Machine-learning estimates, not calculations

Task: estimate the estimated r2SCAN result for the +6 state of Te on interstitial sites in hexagonal La2O3.
Answer: diffusion barrier 2.25 eV

Q: What does estimated r2SCAN give for interstitial Au diffusion in HfO2 (space group P21/c) (monoclinic, charge +1)?
A: The migration barrier is 2.51 eV.